{"formula": "GeLuTe3", "sg": "R3m", "xc": "ML-r2SCAN", "resistivity at 300 K [μΩ cm]": 66}
{"formula": "SrCa2N2", "sg": "P-3m1", "case": "(0001) surface", "xc": "ML-r2SCAN", "surface energy [J/m²]": 0.57}
{"formula": "monoclinic P4Sr3Tl2", "sg": "C2/c", "case": "missing P atom (V_P)", "xc": "ML-HSE06", "remark": "further charges may be stable", "transition level above valence band (+1/0) [eV]": 0.68}
{"formula": "Rb3Mg2Tl3Cd2Te7", "sg": "Cmcm", "xc": "ML-r2SCAN+rVV10", "hole mass [m_e]": 0.93}
{"formula": "ErFe4B", "sg": "P6/mmm", "xc": "ML-PBEsol", "resistivity at 300 K [μΩ cm]": 30.6}
{"formula": "tetragonal BaBiY", "sg": "I4/mmm", "xc": "ML-r2SCAN", "energy of formation [eV per atom]": -0.88}
{"formula": "amorphous Ta0.6Al0.4O2.1 on GaN", "xc": "ML-r2SCAN with hybrid band edges", "remark": "a learned potential made the glass; this method failed a lab check", "electron barrier [eV]": 1.77}
{"formula": "LaSc2N3", "sg": "Pm", "case": "Zr on La's site", "xc": "ML-HSE06", "remark": "further charges may be stable", "transition level above valence band (+1/0) [eV]": 1.10}
{"formula": "orthorhombic CdO2Zn", "sg": "Pna21", "case": "Li at the Cd position (Li_Cd), in the growth that favours it most", "xc": "ML-r2SCAN with HSE06 band edges", "remark": "further charges may be stable", "formation energy with Fermi level in mid gap [eV]": 1.21}
{"formula": "amorphous SiO2/HfO2 with an oxide layer of Ra", "xc": "ML-r2SCAN", "remark": "a learned potential made the glass; this method failed a lab check; the HfO2 is largely crystalline", "threshold shift [V]": -1.120}
{"formula": "cubic Cu3MoSe4", "sg": "P-43m", "xc": "ML-r2SCAN", "energy of formation [eV per atom]": -0.34}
{"formula": "amorphous Bi-doped SiO2 (6 cation % Bi)", "xc": "ML-r2SCAN+rVV10", "remark": "a learned potential made the glass", "density [g/cm³]": 2.55}